Output of a DFT surrogate (not calculations).

compound; method; remark; Φ_Bn [eV]
P4/mmm TaRu (101)/Fm-3m SrO (100) interface; ML-r2SCAN+rVV10 with HSE06 band edges; this method failed a lab check; 0.64
Pm-3n Nb3Pt(100) on P4/nmm BaHBr(001); ML-r2SCAN+rVV10 with HSE06 band edges; this method failed a lab check; 1.29